Estimates, from a fitted model

# ML-estimated lattice thermal conductivity [W/(m K)]; ML-estimated melting point [K]
Bi₂IS = 0.74 802
Ge2Sb2S5 = 1.2 822
AgDyMgS₃ [#63] = 1.8 1447
Yb₀.₉₄Mo₄Sb₁₁.₉₉P₀.₀₈ = 1.6 1391
ordered SnTe₀.₅S₀.₅ = 0.79 965
Bi₂Mg₂Sr = 4.0 1251
La0.91Os4Sb11.8503Te0.1197 = 1.8 1547
Ba₀.₉₂Fe₃.₈₈Ru₀.₁₂Sb₁₂.₀₄ = 1.8 1159
Ag₀.₉₁InZn₀.₀₉Se₂ = 0.41 1146
LuCuSb = 3.9 1650
I₁₃Y = 0.37 487
Cu₂Se₂Sr = 1.5 1418
As₂Cd₂Zn = 0.8 1026
Eu₀.₇₆₈Ba₀.₁₉₂Fe₄Sb₁₁.₉₄ = 1.6 1163
Be2Rh = 24 1884
Bi2Te2.76Se0.24 = 1.0 855
BaBi₂Se₄ [#70] = 0.75 1154
Cu₀.₀₁Bi₂Te₁.₆Se₀.₄S = 0.75 906
SrPr2Zn2 = 2.1 969
BiCoHf = 9 1724
La6As17S6 = 2.5 1361
Ge₀.₈Ga₀.₂Cu₂Se₃ = 2.1 1017
CaIr4P12 = 9 1737
ReAs2 = 11 1716